ML estimates for materials that may not exist.

Calculations on FrRbH2F4 (space group P-4m2) with ML-r²SCAN yield a me* of 0.49 m_0.

Calculations on Rb2SeTe2Cl4 (space group I4/m) with ML-r2SCAN+rVV10 yield a me* of 0.46 m_0.

Calculations on NaH9C13O3F2 (space group C2, #5) with ML-r2SCAN+rVV10 yield a me* of 5.5 m_0.

Calculations on Na2PtRh2Se6 (space group C2/m) with ML-r²SCAN yield a me* of 0.67 m_0.

Calculations on K3NbS4 (space group Pnma) with ML-r2SCAN+rVV10 yield a me* of 2.57 m_0.

With ML-r2SCAN+rVV10, we obtain for Sn2GeSe6 (space group C2/c, #15) a me* of 0.45 m_0.

With ML-r²SCAN, we obtain for Fr3Rb6I2BrF24 (space group Pmmn, #59) a me* of 15.0 m_0.

With ML-r²SCAN, we obtain for LiAgGeO2 (space group I-4, #82) a me* of 0.61 m_0.